{"formula": "BiTiAsO5", "sg": "P-1", "xc": "ML-r2SCAN", "electron density-of-states effective mass [m₀]": 2.40}
{"formula": "C5H13ClN2O2Mo", "sg": "P21/m, No. 11", "xc": "ML-r2SCAN+rVV10", "electron density-of-states effective mass [m₀]": 13.8}